Surrogate-model predictions

MgBe2N2(0001) [P-3m1] with a ZrO2(110) [Pca2_1] overlayer was studied in surrogate r2SCAN+rVV10, where its ideal work of separation equals 1.7 J m-2. Pm-3m TmIn3(111) on P63/mmc Zr2N2S(0001) was studied in surrogate r2SCAN+rVV10 (remark: this method failed a lab check: work of separation), where its ideal work of separation equals 1.4 J m-2. Within surrogate r2SCAN+rVV10, LaZn5(10-10) [P6/mmm] with a Ti3InN(100) [Pm-3m] overlayer is found to have an ideal work of separation of 2.7 J m-2. LaAlO3(10-14) [R-3c] with a PbTi3O7(100) [P2_1/m] overlayer was studied in surrogate r2SCAN+rVV10, where its ideal work of separation equals 1.1 J m-2. Within surrogate r2SCAN+rVV10, SiO2(101) [P4_12_12] with a TiGe2(001) [Fddd] overlayer (remark: this method failed a lab check: work of separation) is found to have an ideal work of separation of 2.2 J m-2. Within surrogate r2SCAN+rVV10, CoGa3(001) [P4_2/mnm] with a CuMnAs(100) [P4/nmm] overlayer is found to have an ideal work of separation of 2.3 J m-2. HfS3(001) [P2_1/m] with a TiC(100) [Fm-3m] overlayer was studied in surrogate r2SCAN+rVV10 (remark: this method failed a lab check: work of separation), where its ideal work of separation equals 0.5 J m-2. YB12(111) [Fm-3m] with a LaRh2(111) [Fd-3m] overlayer was studied in surrogate r2SCAN+rVV10, where its ideal work of separation equals 4.5 J m-2. RuSe2(100) [Pa-3] with a LiAlSi(100) [F-43m] overlayer was studied in surrogate r2SCAN+rVV10, where its ideal work of separation equals 2.1 J m-2. MgCN2(01-12) [R-3m] with a HfH2(101) [I4/mmm] overlayer was studied in surrogate r2SCAN+rVV10 (remark: this method failed a lab check: work of separation), where its ideal work of separation equals 0.8 J m-2. R-3m KSmS2(0001) on Fm-3m Li2S(111) was studied in surrogate r2SCAN+rVV10, where its ideal work of separation equals 0.4 J m-2. Nb3Si2(100) [P4/mbm] with a HfC(100) [Fm-3m] overlayer was studied in surrogate r2SCAN+rVV10, where its ideal work of separation equals 2.7 J m-2.